{"formula": "sodium peroxide (Na2O2)", "sg": "Pnma", "case": "300 K", "xc": "ML-r2SCAN meta-GGA", "lattice thermal conductivity κl in the absence of isotopic disorder [W/m·K]": 4.1}